Rough figures, taken from calculations and perturbed at random

approximate HSE06 predicts that the nearest-neighbour pair of one Ge atom in place of a host Al atom and N occupying one O site in α-Al2O3 has a ε(+1/0) − E_V of 2.18 eV.

approximate HSE06 gives Fe replacing a Ga atom next to Zn at a Ga site in β-Ga2O3 a binding energy of the +2 complex of -0.24 eV.

approximate HSE06 gives a Sr atom occupying a Zr site beside a Ca atom occupying a Zr site in monoclinic ZrO2 (P21/c) (remark: the host may rearrange around Ca_Zr–Sr_Zr(0); the host may rearrange around Ca_Zr–Sr_Zr(-2)) a transition level above valence band (0/-2) of 1.26 eV.

approximate HSE06 gives N on C's site next to P on C's site in 4H-SiC (P63mc) an energy lowering upon pairing, N_C(+1) + P_C(+1) → N_C–P_C(+2) of -0.12 eV.

approximate HSE06 gives a complex of the N_O substitutional defect and one H atom in an interstitial position at nearest-neighbour separation in polar orthorhombic HfO2 a pair binding energy (N_O(-1) + H_i(-1) → N_O–H_i(-2)) of -0.07 eV.

approximate r2SCAN predicts that interstitial B atoms with charge -1 in wurtzite AlN (unpaired electrons: 2) (remark: If the spin changes on the way, to 0 unpaired electrons, the barrier in r2SCAN could be as low as 0.70 eV; In HSE06 the form with 0 unpaired electrons is 0.08 eV lower, and its own barrier is 0.64 eV) has a hopping barrier for long-range diffusion (within the (0 0 1) plane) of 1.58 eV.

approximate HSE06 predicts that P on Si's site next to interstitial F in α-quartz SiO2 (remark: P_Si–F_i(0) is lower with its parts further apart) has a distance of the +1/0 level below the conduction band of 6.69 eV.

approximate r2SCAN predicts that the +2 state of interstitially diffusing Be in C (Fd-3m) (diamond-cubic) has a migration enthalpy (in all three dimensions) of 1.46 eV.